Estimated by a model fitted to DFT

monoclinic HfO2, first-neighbour pair formed by Li substituting for Hf and an interstitial H atom; ML-estimated HSE06; binding energy (positive if they attract) (Fermi level at the conduction band's bottom): -0.28 eV